Calculated results with some random noise added

formula & space group & case & functional & remark & result \\
\hline
β-gallia & C2/m & Cl-Ti pair (Cl_O–Ti_Ga) & approximate DFT-HSE06 & - & binding energy (positive if they attract) (Cl_O(+1) + Ti_Ga(+1) → Cl_O–Ti_Ga(+2)) -0.63 eV \\
wurtzite AlN & P63mc & Ca on Al's site next to Zn on Al's site & approximate DFT-HSE06 & - & transition level above valence band (0/-1) 0.55 eV \\
carborundum (SiC) & F-43m & Al interstitial migration, 3C, triply positive & approximate DFT-r2SCAN & - & migration barrier (in all three dimensions) 2.87 eV \\
cubic yttrium(III) oxide & Ia-3 & Hf-H pair (Hf_Y–H_i) & approximate DFT-HSE06 & at or just beyond a band edge in HSE06 & transition level above valence band (-1/-2) 5.67 eV \\
monoclinic hafnium dioxide & - & N interstitial defect (N_i) & approximate DFT-HSE06 & N_i can rearrange into a lower defect & transition level below conduction band (+2/+1) 4.2 eV \\
aluminium oxide (Al2O3) & R-3c & As interstitial migration, corundum, net charge +5 & approximate DFT-HSE06 & r2SCAN's barrier changed by +0.56 eV from the smaller supercell to the larger, so it may not be converged in the cell's size & migration barrier (in all three dimensions) 4.21 eV \\
wurtzite gallium(III) nitride & P6_3mc & S-vacancy pair (S_N–V_N) & approximate DFT-HSE06 & - & transition level above valence band (+1/0) 2.46 eV \\